Approximate values from a learned model for real and hypothetical materials (not first-principles results):

ML-r2SCAN with HSE06 band edges run on SiGe(001)/ZrMo2 interface (remark: this method failed a lab check) finished: φBn = 0.47 eV
ML-r2SCAN with HSE06 band edges run on diamond(001)/TaRu interface (remark: this method failed a lab check) finished: φBn = 4.16 eV